{"compound": "HfTe2S6", "space_group": "C2/m", "method": "ML-r2SCAN+rVV10", "effective mass of holes [m0]": 0.58}
{"compound": "Sr2La3LuO8", "space_group": "P1", "method": "ML-r²SCAN", "effective mass of holes [m0]": 3.8}
{"compound": "C2H3F2NO", "space_group": "P21/c", "method": "ML-r2SCAN+rVV10", "effective mass of holes [m0]": 9.8}
{"compound": "Cs2CdVBr6", "space_group": "Fm-3m", "method": "ML-r2SCAN+U+rVV10", "effective mass of holes [m0]": 3.5}